Estimated by a model fitted to DFT

cubic GaSb (110) covered by cubic ThN (100)
functional: ML-estimated r2SCAN+rVV10
remark: this method failed a lab check: work of separation
interface separation energy: 1.46 J m⁻²

Pm-3m PrCd(110) on I-42m V3S(110)
functional: ML-estimated r2SCAN+rVV10
interface separation energy: 2.33 J m⁻²

hexagonal Si3N4 (10-10) covered by cubic KMgF3 (110)
functional: ML-estimated r2SCAN+rVV10
interface separation energy: 1.08 J m⁻²

orthorhombic Li2PdO2 (001) covered by orthorhombic Sn2S3 (001)
functional: ML-estimated r2SCAN+rVV10
interface separation energy: 0.45 J m⁻²